* cobalt gadolinium copper oxide Co₂GdCu₃O₆ [P4/mmm]: ML-r2SCAN+U, with HSE06's ε∞ static relative permittivity 11.4
* Ta₂Ag₃Cs₆SbTe₈Se₄ [Fddd]: ML-DFT-HSE06 predicted band gap Eg 1.08 eV
* rock-salt NbN(100)/SiO₂(100) [I4̄2d] contact: ML-r2SCAN+rVV10 with HSE06 band edges (remark: this method failed a lab check) barrier height ΦBn 3.06 eV
* CsAsMoO₆ [P312]: ML-DFT-r2SCAN isotopically pure average lattice thermal conductivity at 300 K (r2SCAN, BTE) 2.37 W/(m·K)
* wurtzite-derived CdGeN₂, H interstitial: ML-r2SCAN with HSE06 band edges (remark: further charges may be stable) charge-state transition level (+/0) referenced to the VBM 2.23 eV
* AgReBa₂Ge₆N₁₂ [P4/nmm]: ML-DFT-r2SCAN E_f -0.25 eV/atom
* Ti [P63/mmc], dilute Ni solute: ML-DFT-r2SCAN heat of solution ΔH_sol from the pure element 0.26 eV
* amorphous As53Ta47 oxide: ML-DFT-HSE06 (remark: a learned potential made the glass) predicted gap with tail states 4.54 eV
* KNbO3/PbSnO3 on La0.5Bi0.5ScO3(001): an ML model of a dielectric-dependent hybrid + SOC (remark: this method failed a lab check) Ec(PbSnO₃) - Ec(KNbO₃) 0.61 eV
* Li₂Zn₃Ba₃KSi₁₈ [P23]: ML-DFT-r2SCAN E_f -0.21 eV/atom
* PdO₂ in bilayer form: ML-r2SCAN+rVV10 (remark: this method failed a lab check) work of separation W_sep 0.384 J/m^2
* I4/mmm In(101) on Fm-3m Cu(110), fit 2: ML-r2SCAN+rVV10 (remark: this method failed a lab check) W_sep 2.32 J/m^2
* platinum copper boride Pt₂CuB [Cmcm], (001) face: ML-DFT-r2SCAN WF 5.12 eV
* bismuth strontium sulfide BiSrS₂ [I4̄]: ML-DFT-r2SCAN E_f -1.28 eV/atom
* antifluorite Na₂O(111)/orthorhombic ZnSb(100) junction: ML-r2SCAN+rVV10 (remark: this method failed a lab check) W_sep 0.32 J/m^2
* 85SiO₂-11.4WO₃-3.6P₂O₅ glass (mol%): ML-r2SCAN with HSE06's shift (remark: a learned potential made the glass; this method failed a lab check) predicted Tauc gap 5.01 eV
* monolayer α-In2Se3 (octahedral In down) on Ir(110): ML-r2SCAN+rVV10 Wad (unrelaxed) 2.52 J/m^2
* Ge₅Te₂O₈ [I4̄]: ML-DFT-r2SCAN ε_elec from r2SCAN 3.75
* ordered Ge₀.₅Sn₀.₅ [R3m]: ML-HSE06+D3 E_f 0.07 eV/atom
* aluminum tungsten nitride Al₃WN₅ [P3m1]: ML-DFT-r2SCAN E_f -1.09 eV/atom
* calcium zinc sulfide CaZn₄S₅ [P2₁3]: ML-r2SCAN and r2SCAN+rVV10 static relative permittivity 9.0
* NiCuYB₂C [Cmmm], neutral B vacancy defect, B-rich conditions: ML-DFT-r2SCAN formation energy 2.00 eV
* GaCdSbTe [R3m]: ML-r2SCAN+rVV10, quasi-harmonic to first order average linear CTE at 300 K (r2SCAN) 5.8 ppm/K
* ordered MnTe₀.₂₅S₀.₇₅ [Amm2], temperature: 300 K: ML-r2SCAN+rVV10 isotopically pure κph 3.6 W/(m·K)